Estimates from a network trained on simulations for known or invented materials:

ML-r²SCAN run on Bi5SbSe (P4/mmm, #123), (113)-oriented surface finished: r²SCAN adsorption energy of CO = -0.3 eV